Machine-learning estimates, not calculations

NdGa2(0001) with a HoTe(100) overlayer was studied in ML-r²SCAN+rVV10, where its separation work equals 1.58 J/m². Within ML-r²SCAN+rVV10, Al3Sc(111) on B-ended TiB2(0001) (aluminium diboride structure) (remark: this method has passed no lab check, and failed one on pairs that react) is found to have an ideal work of separation (W_sep) of 3.86 J/m². Y3Ge4(001) with a HfTe5(021) overlayer was studied in ML-r²SCAN+rVV10, where its separation work equals 1.3 J/m². Within ML-r²SCAN+rVV10, I4/m Ti5Te4(110) on P6/mmm NbB2(10-11) is found to have a separation work of 1.25 J/m². Within ML-r²SCAN+rVV10, Cmcm Hf3AlN(010) on P6/mmm ZrB2(10-11) is found to have a separation work of 4.57 J/m². Within ML-r²SCAN+rVV10, GeS(001) with a ZnTe(110) overlayer is found to have a separation work of 0.26 J/m². Sr2Si(010) with a Na3P(0001) overlayer was studied in ML-r²SCAN+rVV10, where its separation work equals 0.91 J/m². Within ML-r²SCAN+rVV10, BaZrO3(110) with an AlB2(10-12) overlayer (remark: this method failed a lab check: work of separation) is found to have a separation work of 1.52 J/m².